Estimates, from a fitted model

ML-estimated Debye temperature [K]:
Y$_2$CoSi$_2$ is 430
Rh3Ga (space group Pm-3n) is 325
PrGa6Ni10Sb12Pt4 is 279
Ti$_{1.2}$Ni$_2$Sn$_{1.8}$ is 344
LaNi$_2$P$_{0.27}$Ge$_{1.73}$ is 322
NaCu$_3$Nb$_4$O$_{12}$ is 477
Au$_3$Br$_2$ is 86.3
In$_4$Cu$_5$Ru$_2$ is 261